# ML estimates for materials that may not exist (not calculations)

formula; symmetry; theory; magnitude of the spin polarisation P at the Fermi energy [%]
Sc6ReIr7Mg2; R-3m; ML-r2SCAN; 3
Cd11Co11Sn16; P-1; ML-r2SCAN; 1